Within ML-DD-r2SCANH with spin-orbit coupling, CsRbTlBr₃ (cesium rubidium thallium bromide) (#11) is found to have a predicted band gap of 5.41 eV.